Formula & Symmetry & Functional & Remark & Result \\
\hline
a-Nb$_{0.57}$Zr$_{0.27}$Hf$_{0.16}$O$_{2.29}$ & - & ML-r2SCAN & a learned potential made the glass & static dielectric constant 22 \\
MgAu$_2$GeS$_4$ & I$\bar{4}$2m & ML-r2SCAN & - & static permittivity 11 \\
a-Si$_{0.14}$Te$_{0.33}$Se$_{0.53}$ & - & an ML model of a learned potential & - & density 4.3 g/cm³ \\
Ba$_2$MgZrSe$_5$ & Cmc2$_1$ & ML-r2SCAN+rVV10 & without LO-TO splitting & top optical phonon 344 cm⁻¹ \\
a-Sb$_{0.49}$P$_{0.08}$Te$_{0.43}$ & - & ML-r2SCAN with HSE06's shift & a learned potential made the glass; this method failed a lab check & estimated Tauc gap 0.4 eV \\
GaP$_{0.125}$As$_{0.875}$/Al$_{0.875}$In$_{0.125}$As, strained to InAs$_{0.875}$P$_{0.125}$ (001) & - & ML-HSE06 + spin-orbit coupling & this method failed a lab check & electron barrier from the first layer into the second 0.6 eV \\
Ti2N on 6H-SiC(000-1) & - & ML-r2SCAN with HSE06 band edges & this method failed a lab check & electron barrier 1.3 eV \\
CsAg$_5$F$_8$ & P1 & ML-r2SCAN & - & mean electron mass 6 electron masses \\
tetragonal YSi$_2$ (001) contact on cubic SrS (100), fit 2 & - & ML-r2SCAN+rVV10 with HSE06 band edges & this method failed a lab check & electron barrier 1.4 eV \\
Po$_3$GeTe$_5$Pb$_7$ & Fmm2 & ML-HSE06 & - & estimated band gap 0.6 eV \\
amorphous SiO$_2$/HfO$_2$ gate stack with 50% B–50% Sr oxide dipole layer & - & ML-r2SCAN & a learned potential made the glass; this method failed a lab check; the HfO2 is largely crystalline & threshold shift -0.78 V \\
amorphous SiO$_2$/HfO$_2$ gate stack with 50% Al–50% Hg oxide dipole layer & - & ML-r2SCAN & a learned potential made the glass; this method failed a lab check; the HfO2 is largely crystalline & threshold shift -0.46 V \\